Estimated by a model fitted to DFT

[ML-r2SCAN+rVV10] cobalt aluminide (110)/TiSi-terminated pentatitanium trisilicide (0001) stack (remark: this method has passed no lab check, and failed one on pairs that react): work of separation = 3.44 J/m²
[ML-r2SCAN+rVV10] P63/mcm Sc5Si3(0001) on P4/mmm FeNi(001): work of separation = 3.64 J/m²
[ML-r2SCAN+rVV10] lead(001)/molybdenum dioxide (1̄01) stack (remark: this method has passed no lab check, and failed one on pairs that react): work of separation = 0.58 J/m²
[ML-r2SCAN+rVV10] Al(001) on LaScO3(001) (orthorhombic perovskite structure) (remark: this method failed a lab check: a work of adhesion's change between two substrates): work of separation = 1.53 J/m²
[ML-r2SCAN+rVV10] film of zirconium oxysulfide (110) [P2₁3] on rubidium selenide (110) [Fm3̄m]: work of separation = 1.04 J/m²
[ML-r2SCAN+rVV10] film of samarium(0001) [P6₃/mmc] on boron nitride (110) [F4̄3m] (remark: this method failed a lab check: work of separation): work of separation = 1.91 J/m²
[ML-r2SCAN+rVV10] film of Ti₃Se₄(101̄0) [P6₃/m] on lanthanum(111) [Fm3̄m]: work of separation = 1.99 J/m²
[ML-r2SCAN+rVV10] film of trinickel phosphide (100) [I4̄] on tantalum diboride (101̄2) [P6/mmm]: work of separation = 4.25 J/m²
[ML-r2SCAN+rVV10] film of ruthenium aluminide (110) [Pm3̄m] on diniobium carbide (100) [Pnma]: work of separation = 3.65 J/m²
[ML-r2SCAN+rVV10] film of Mo₃Ga(110) [Pm3̄n] on lutetium titanate (110) [Fd3̄m] (remark: this method failed a lab check: work of separation): work of separation = 1.71 J/m²
[ML-r2SCAN+rVV10] film of molybdenum(111) [Im3̄m] on sodium(111) [Im3̄m]: work of separation = 1.48 J/m²
[ML-r2SCAN+rVV10] film of copper(100) [Fm3̄m] on ZrRh₃(110) [Pm3̄m]: work of separation = 3.46 J/m²
[ML-r2SCAN+rVV10] film of scandium trialuminide (100) [Pm3̄m] on barium stannate (110) [Pm3̄m] (remark: this method failed a lab check: work of separation): work of separation = 2.48 J/m²
[ML-r2SCAN+rVV10] Pm-3m YPt3(110) on Pm-3m Ti3InN(100): work of separation = 4.44 J/m²
[ML-r2SCAN+rVV10] Fdd2 Y3Ge5(011) on Cmcm LaRh(010): work of separation = 2.19 J/m²
[ML-r2SCAN+rVV10] P-421c Pd4Se(001) on I41/a CaZnF4(001) (remark: this method failed a lab check: work of separation): work of separation = 0.67 J/m²